- C11H11ClN2O6S (space group P-1): ML-HSE06 estimated E_gap 3.4 eV
- ordered In₀.₅Ga₀.₅Te₀.₅S₀.₅ (space group R3m): ML-HSE06+D3 estimated E_gap 1.2 eV
- Al12SbAs2P9 (space group Cm): ML-HSE06 estimated E_gap 1.9 eV
- Ca8V6Ti2O23 (space group Pmm2): ML-HSE06 estimated E_gap 1.1 eV